Estimated by a model fitted to DFT

{"formula": "hexagonal Li3As (0001) covered by L12 Ni3Si (111)", "xc": "ML-estimated r2SCAN+rVV10", "remark": "this method failed a lab check: work of separation", "work of separation [J/m²]": 1.31}
{"formula": "tetragonal Zr3GeO8 (001) covered by monoclinic HfZrO4 (001) [ferroelectric hafnia (100)]", "xc": "ML-estimated r2SCAN+rVV10", "work of separation [J/m²]": 3.4}
{"formula": "CuPd(110) on LiYF4(112) (scheelite structure)", "xc": "ML-estimated r2SCAN+rVV10", "remark": "this method failed a lab check: a work of adhesion's change between two substrates", "work of separation [J/m²]": 0.5}
{"formula": "orthorhombic PtF4 (110) covered by rhombohedral MgPSe3 (0001)", "xc": "ML-estimated r2SCAN+rVV10", "work of separation [J/m²]": 0.31}
{"formula": "rhombohedral LiRhO2 (0001) covered by orthorhombic RuAs2 (001)", "xc": "ML-estimated r2SCAN+rVV10", "work of separation [J/m²]": 1.03}
{"formula": "P21/c NdS2(100) on P21/c Ca3WO6(001)", "xc": "ML-estimated r2SCAN+rVV10", "work of separation [J/m²]": 1.42}
{"formula": "rhombohedral GeSb2Te4 (0001) covered by α2-Ti3Al (0001)", "xc": "ML-estimated r2SCAN+rVV10", "remark": "this method failed a lab check: work of separation", "work of separation [J/m²]": 1.67}
{"formula": "R-3m CsICl2(01-12) on I-42d ZnSiAs2(101)", "xc": "ML-estimated r2SCAN+rVV10", "work of separation [J/m²]": 0.47}
{"formula": "hexagonal Zr (10-11) covered by hexagonal Ru2B3 (10-10)", "xc": "ML-estimated r2SCAN+rVV10", "work of separation [J/m²]": 5.19}
{"formula": "P63/mmc Tm(10-11) on P-3m1 La2O3(0001)", "xc": "ML-estimated r2SCAN+rVV10", "remark": "this method failed a lab check: work of separation", "work of separation [J/m²]": 1.83}
{"formula": "hexagonal InGaO3 (0001) covered by orthorhombic CaTi2O4 (001)", "xc": "ML-estimated r2SCAN+rVV10", "remark": "this method failed a lab check: work of separation", "work of separation [J/m²]": 2.25}
{"formula": "rhombohedral Sr2NBr (10-14) covered by cubic Rb2Se (110)", "xc": "ML-estimated r2SCAN+rVV10", "work of separation [J/m²]": 0.39}
{"formula": "monoclinic CoGe (110) covered by TaN (10-11) (P-6m2)", "xc": "ML-estimated r2SCAN+rVV10", "work of separation [J/m²]": 4.04}
{"formula": "tetragonal BaSrTi2O6 (100) [perovskite (110)] covered by rhombohedral Ti2O3 (01-12)", "xc": "ML-estimated r2SCAN+rVV10", "remark": "this method failed a lab check: work of separation", "work of separation [J/m²]": 1.51}
{"formula": "cubic YMg (110) covered by C49 ZrSi2 (021)", "xc": "ML-estimated r2SCAN+rVV10", "work of separation [J/m²]": 2.96}
{"formula": "P42/mnm GeO2(100) on P-3m1 Mg3Sb2(10-11)", "xc": "ML-estimated r2SCAN+rVV10", "work of separation [J/m²]": 0.88}
{"formula": "Pm-3m Cu3Au(100) on P6/mmm LaGa2(10-12)", "xc": "ML-estimated r2SCAN+rVV10", "work of separation [J/m²]": 2.65}
{"formula": "fcc Al (100) covered by bcc Ta (111)", "xc": "ML-estimated r2SCAN+rVV10", "work of separation [J/m²]": 4.14}
{"formula": "rhombohedral RbHoS2 (0001) covered by D0a TaNi3 (010)", "xc": "ML-estimated r2SCAN+rVV10", "remark": "this method failed a lab check: work of separation", "work of separation [J/m²]": 0.46}
{"formula": "wurtz-stannite Cu2MgSiS4 (010) covered by tetragonal NbP (101)", "xc": "ML-estimated r2SCAN+rVV10", "remark": "this method failed a lab check: work of separation", "work of separation [J/m²]": 1.09}
{"formula": "ReB2 (10−10) (rhenium diboride type)–Ce (001) interface", "xc": "ML-estimated r2SCAN+rVV10", "remark": "this method has passed no lab check, and failed one on pairs that react", "work of separation [J/m²]": 4.09}
{"formula": "orthorhombic BiInO3 (100) covered by rock-salt TbAs (100)", "xc": "ML-estimated r2SCAN+rVV10", "remark": "this method failed a lab check: work of separation", "work of separation [J/m²]": 1.3}
{"formula": "hexagonal Ru7B3 (10-10) covered by marcasite-type NiSb2 (010)", "xc": "ML-estimated r2SCAN+rVV10", "work of separation [J/m²]": 2.54}
{"formula": "monoclinic ZrTe3 (001) covered by orthorhombic LaRh (001)", "xc": "ML-estimated r2SCAN+rVV10", "work of separation [J/m²]": 1.59}